Estimated by a model fitted to DFT

According to ML-predicted r2SCAN+rVV10, a cubic MgPd(111)/trigonal CaMg2Sb2(0001) junction (remark: this method failed a lab check: work of separation) has an interfacial work of separation of 2.12 J m-2.